ML-r2SCAN gives a neutral Rh vacancy defect in Y6Rh5Cu in #65 (Rh-rich regime) a formation enthalpy of 1.55 eV.

ML-r2SCAN gives a neutral In vacancy defect in Ti9Cr3In10 in #12 (In-rich regime) a formation enthalpy of 1.61 eV.

ML-r2SCAN predicts that a neutral O vacancy defect in Mg2VO3 in #72 (O-rich regime) has a formation enthalpy of 6.45 eV.

ML-r2SCAN+rVV10 predicts that a neutral P vacancy defect in PZnBi2 in #139 (P-rich regime) has a formation enthalpy of 0.48 eV.

ML-r2SCAN gives a neutral Pt vacancy defect in Pt5Pd3 in #55 (Pt-rich regime) a formation enthalpy of 0.71 eV.

ML-r2SCAN predicts that a neutral Hg vacancy defect in Ni2HgIn in #225 (Hg-rich regime) has a formation enthalpy of 0.33 eV.

ML-r2SCAN+rVV10 gives a neutral N vacancy defect in C2H5KN3O4PSe in #2 (N-rich regime) a formation enthalpy of 2.69 eV.

ML-r2SCAN+rVV10 gives a neutral Se vacancy defect in SbSe in #164 (Se-rich regime) a formation enthalpy of 1.58 eV.

ML-r2SCAN predicts that a neutral In vacancy defect in La11Pd4In9 in #65 (In-rich regime) has a formation enthalpy of 1.97 eV.

ML-r2SCAN gives a neutral Sr vacancy defect in Sr2Pd2Al in #15 (Sr-rich regime) a formation enthalpy of 2.02 eV.

ML-r2SCAN gives a neutral Ba vacancy defect in BaCrO3 in #62 (Ba-rich regime) a formation enthalpy of 7.81 eV.

ML-r2SCAN predicts that a neutral Sn vacancy in Eu2ZnSn3 in P63/mmc (Sn-rich) has a formation enthalpy of 1.45 eV.

ML-r2SCAN predicts that a neutral Co vacancy defect in Co4Ir5 in #139 (Co-rich regime) has a formation enthalpy of 1.69 eV.

ML-r2SCAN predicts that a neutral N vacancy defect in La3AgN in #63 (N-rich regime) has a formation enthalpy of 3.41 eV.

ML-r2SCAN gives a neutral O vacancy defect in YMgScO4 in #62 (O-rich regime) a formation enthalpy of 6.91 eV.

ML-r2SCAN predicts that a neutral Se vacancy defect in Ca4Al2Sb2Se3 in #166 (Se-rich regime) has a formation enthalpy of 5.26 eV.

ML-r2SCAN gives a neutral O vacancy defect in Ca5Hf4ZrO15 in #148 (O-rich regime) a formation enthalpy of 6.98 eV.

ML-r2SCAN+rVV10 predicts that a neutral Se vacancy in Ca3Zn2As2Se2 in R-3m (Se-rich) has a formation enthalpy of 5.31 eV.

ML-r2SCAN gives a neutral Mn vacancy defect in YMnBi2 in #129 (Mn-rich regime) a formation enthalpy of 0.05 eV.

ML-r2SCAN predicts that a neutral Y vacancy defect in Y3AlO6 in #14 (Y-rich regime) has a formation enthalpy of 13.17 eV.

ML-r2SCAN gives a neutral Ba vacancy defect in BaAc2O4 in #166 (Ba-rich regime) a formation enthalpy of 7.74 eV.

ML-r2SCAN gives a neutral Ge vacancy defect in Ni5BeGeSi in #38 (Ge-rich regime) a formation enthalpy of 1.66 eV.

ML-r2SCAN predicts that a neutral Ti vacancy in Ti3NiGa2 in P4/mmm (Ti-rich) has a formation enthalpy of 1.63 eV.

ML-r2SCAN predicts that a neutral O vacancy defect in Bi3Ni3O11 in #201 (O-rich regime) has a formation enthalpy of 0.64 eV.